Surrogate-model predictions (not calculations)

[ML-DFT (r2SCAN)] Au₃Ni electrode on amorphous ZrO₂ (remark: a learned potential made the glass; this method failed a lab check): effective gate work function φm,eff = 4.68 eV
[ML-DFT (r2SCAN)] Pt3Ba on amorphous HfSiO4 (remark: a learned potential made the glass; this method failed a lab check): effective gate work function φm,eff = 3.86 eV
[ML-DFT (r2SCAN)] crystalline MgW electrode on amorphous HfO₂ (remark: a learned potential made the glass; this method failed a lab check): effective gate work function φm,eff = 3.51 eV
[ML-DFT (r2SCAN)] Sn3Cu on amorphous HfO2 (remark: a learned potential made the glass; this method failed a lab check): effective gate work function φm,eff = 4.30 eV
[ML-DFT (r2SCAN)] AlMn electrode on amorphous Al₂O₃ (remark: a learned potential made the glass; this method failed a lab check): effective gate work function φm,eff = 3.71 eV
[ML-DFT (r2SCAN)] CaRu electrode on amorphous Al₂O₃, with 4.5 interfacial O atoms per nm² (remark: a learned potential made the glass; this method failed a lab check): effective gate work function φm,eff = 3.30 eV
[ML-DFT (r2SCAN)] Hf₃Bi electrode on amorphous ZrO₂, with 4.5 interfacial O atoms per nm² (remark: a learned potential made the glass; this method failed a lab check): effective gate work function φm,eff = 3.55 eV
[ML-DFT (r2SCAN)] crystalline Nb3ZrC4 on amorphous ZrO2 (remark: a learned potential made the glass; this method failed a lab check): effective gate work function φm,eff = 4.02 eV